Estimated by a model fitted to DFT

{"compound": "monoclinic HfO2", "space_group": "P21/c", "system": "Be on Hf's site next to Mo on Hf's site", "method": "surrogate HSE06 hybrid DFT", "E_bind ((Be(Hf)-Mo(Hf))[-] from Be(Hf)[2-] + Mo(Hf)[+], energy released on pairing) [eV]": 0.79}